# Output of a DFT surrogate for possibly hypothetical materials (not calculations)

In2SeS5(001) surface (P1, triclinic), from the bulk band edges | ML-r2SCAN+rVV10 | ionization energy: 6.05 eV
Li5AlSe4(100) surface (P-42m, tetragonal), from the bulk band edges | ML-r²SCAN | ionization energy: 5.42 eV
MgTe2O5(100) surface (P2_1/c, monoclinic), from the bulk band edges | ML-r²SCAN | ionization energy: 6.72 eV
As2O3(001) surface (P-1, triclinic), from the bulk band edges | ML-r2SCAN+rVV10 | ionization energy: 5.97 eV